Estimates for ideal, clean interfaces

cubic HoTl(111)/trigonal Co₂AlSi₂(0001)
functional: ML-predicted r²SCAN+rVV10
work of separation: 2.61 J/m²